Machine-learning estimates, not calculations

- 3C-SiC, Se substituting for Si adjacent to substitutional N on the C site: ML-estimated HSE06 energy gain upon N_C(+1) + Se_Si(+1) + e⁻ → N_C–Se_Si(+1) 0.75 eV
- polar orthorhombic HfO2, Re at a site normally held by Hf and La occupying one Hf site on neighbouring sites: ML-estimated HSE06 complex binding energy, La_Hf(-1) + Re_Hf(-5) → La_Hf–Re_Hf(-6) -0.28 eV